Within ML-r2SCAN meta-GGA, glassy S87As13 (remark: a learned potential made the glass) is found to have a low-frequency dielectric constant of 5.5.